## Ca1 S3 V1 (space group Pnma)
ML-r2SCAN results
estimated band gap: 0.00 eV

## bilayer NbISe4
ML-r2SCAN+rVV10 results
remark: this method failed a lab check
work of separation: 0.277 J/m²

## YInO3/LaLuO3 heterojunction on a (001) YInO3 substrate
an ML model of a dielectric-dependent hybrid + SOC results
remark: this method failed a lab check
hole barrier from the first layer into the second: -0.25 eV

## germanium-antimony-selenium-sulfur glass (5 at.% Ge, 12 at.% Sb, 54 at.% Se and 29 at.% S)
ML-r2SCAN+D3 results
remark: a learned potential made the glass
formation energy: -0.01 eV/atom